ML-r2SCAN+U and PBEsol+U predicts that PtTi16V7O40 (P-1) has a total (electronic + ionic) dielectric constant of 32.
ML-HSE06 + SOC predicts that the Ga0.625Al0.375N/Zn0.9375Mg0.0625O heterojunction, strained to GaN (0001) (remark: this method failed a lab check) has an Ec(Mg0.0625Zn0.9375O) - Ec(Al0.375Ga0.625N) of -0.7 eV.
ML-r2SCAN+rVV10 predicts that RbLuSe2(0001) [R-3m] covered by HfSiO4(100) [I4_1/amd], fit 2 (remark: this method failed a lab check) has a work of separation of 0.2 J m⁻².
ML-r2SCAN predicts that a neutral Sr vacancy in Sr3Cu4Te4 (Immm) (Sr-rich) has a ΔEf of 2.5 eV.